Estimated by a model fitted to DFT

Q: What does surrogate r2SCAN+rVV10 give for the C (0001) (P6$_3$/mmc)/Ti$_2$AlC (0001) (P6$_3$/mmc) interface?
A: The work of separation is 2.7 J/m².

Task: estimate the surrogate r2SCAN+rVV10 result for Ca(001) on Ni2Si(210) (Co2Si structure) (remark: this method has passed no lab check, and failed one on pairs that react).
Answer: work of separation 2.31 J/m²

Task: estimate the surrogate r2SCAN+rVV10 result for Pm-3m PdCu3(100) on Pnma Sn2S3(001) (remark: this method failed a lab check: work of separation).
Answer: work of separation 1.55 J/m²

Task: estimate the surrogate r2SCAN+rVV10 result for the K$_2$O (111) (Fm-3m)/KErTe$_2$ (0001) (R-3m) interface.
Answer: work of separation 0.64 J/m²

Task: estimate the surrogate r2SCAN+rVV10 result for the Zr$_2$N$_2$S (0001) (P6$_3$/mmc)/MgO$_2$H$_2$ (0001) (P-3m1) interface.
Answer: work of separation 0.64 J/m²

Task: estimate the surrogate r2SCAN+rVV10 result for the Zr (10-11) (P6$_3$/mmc)/LaSF (001) (P4/nmm) interface (remark: this method failed a lab check: work of separation).
Answer: work of separation 2.07 J/m²

Task: estimate the surrogate r2SCAN+rVV10 result for the Li$_2$ZrF$_6$ (10-10) (P-31m)/Mg$_4$Ta$_2$O$_9$ (0001) (P-3c1) interface.
Answer: work of separation 0.87 J/m²

Task: estimate the surrogate r2SCAN+rVV10 result for the SrNb$_4$O$_6$ (001) (P4/mmm)/Cu$_2$CdSiTe$_4$ (001) (I-42m) interface (remark: this method failed a lab check: work of separation).
Answer: work of separation 1.06 J/m²